Machine-learning estimates, not calculations

formula, space group, system, functional, remark, result
cubic scandium oxide, Ia-3, nickel-lithium pair (Ni_i–Li_i), ML-HSE, shallow levels aren't counted, (+3/+4) level relative to the valence band maximum 0.43 eV
La2O3, P-3m1, "Bi migration by the interstitial mechanism, hexagonal, charge -1", surrogate r²SCAN, -, migration barrier 0.71 eV